Crystal, Symmetry, Method, Remark, Highest-frequency Γ mode without LO–TO splitting [cm-1]
Na2Al8Ag2H6O17, "Cm, monoclinic", ML-r2SCAN meta-GGA, without LO-TO splitting, 2535
K8U3PaCl24, "P4/mnc, tetragonal", ML-r²SCAN+rVV10, without LO-TO splitting, 309
Cs12Rb6Cd2HgS12, P63mc, ML-r²SCAN+rVV10, without LO-TO splitting, 257
lanthanum diselenide, "P21/c, monoclinic", ML-r2SCAN meta-GGA, without LO-TO splitting, 205
arsenic monofluoride, "Pnma, orthorhombic", ML-r²SCAN+rVV10, without LO-TO splitting, 507
SrMg2N2, P-3m1, ML-r2SCAN meta-GGA, without LO-TO splitting, 506
ScSiO3, "P-31m, trigonal", ML-r2SCAN meta-GGA, without LO-TO splitting, 899
RbBiO2, "C2/c, monoclinic", ML-r2SCAN meta-GGA, without LO-TO splitting, 555